Formula; Symmetry; Method; Highest longitudinal phonon frequency at gamma [cm-1]
barium silver yttrium telluride (BaAgYTe3); #11; ML-r2SCAN+rVV10; 184
La2NSF; #12; ML-r2SCAN; 556
magnesium cadmium sulfide (MgCdS2); #156; ML-r2SCAN; 385
calcium zinc sulfide (CaZnS2); #115; ML-r2SCAN; 361